Surrogate-model predictions

We ran surrogate r²SCAN+rVV10 on magnesium niobate (010) covered by yttrium nitride (100) and found that its separation work is 1.71 J m-2.
When α-W(110) covered by Ta3B2(111) is calculated with surrogate r²SCAN+rVV10, the separation work is 5.59 J m-2.
When Pnma NiGe(011) on Pm-3m NiAl(111) is calculated with surrogate r²SCAN+rVV10, the separation work is 2.87 J m-2.
We ran surrogate r²SCAN+rVV10 on CuRhO2(10-14) covered by PdCoO2(01-15) (remark: this method failed a lab check: work of separation) and found that its separation work is 2.02 J m-2.
When I4/mmm CsAuCl3(112) on Cmcm CsCuO(100) is calculated with surrogate r²SCAN+rVV10, the separation work is 0.43 J m-2.
We ran surrogate r²SCAN+rVV10 on sodium azide (11-20) covered by technetium(0001) (remark: this method failed a lab check: work of separation) and found that its separation work is 0.66 J m-2.
We ran surrogate r²SCAN+rVV10 on niobium diboride (10-11) covered by hexagonal cobalt(10-11) and found that its separation work is 3.79 J m-2.
When Im-3m W(110) on I4/mmm Na4OI2(001) is calculated with surrogate r²SCAN+rVV10 (remark: this method failed a lab check: work of separation), the separation work is 0.46 J m-2.
We ran surrogate r²SCAN+rVV10 on aluminum tetraoxycarbide (110) covered by PtTe(0001) (remark: this method failed a lab check: work of separation) and found that its separation work is 0.35 J m-2.
When YbPd(111) covered by SrTl(111) is calculated with surrogate r²SCAN+rVV10, the separation work is 1.92 J m-2.
We ran surrogate r²SCAN+rVV10 on Cmcm Zr3AlN(021) on Cmcm CrB(010) and found that its separation work is 5.06 J m-2.
When yttrium sesquicarbide (100) covered by Sr2Nb5O9(001) is calculated with surrogate r²SCAN+rVV10, the separation work is 1.9 J m-2.
We ran surrogate r²SCAN+rVV10 on Zr2InN(0001) covered by BaAg5(0001) and found that its separation work is 2.98 J m-2.
When strontium(001) bonded to molybdenum disilicide (101) is calculated with surrogate r²SCAN+rVV10 (remark: this method has passed no lab check, and failed one on pairs that react), the ideal work of separation (W_sep) is 2.05 J m-2.
We ran surrogate r²SCAN+rVV10 on HfRu(111) covered by sodium(111) and found that its separation work is 1.57 J m-2.
When erbium oxyselenide (0001) covered by mercuric fluoride (111) is calculated with surrogate r²SCAN+rVV10, the separation work is 1.76 J m-2.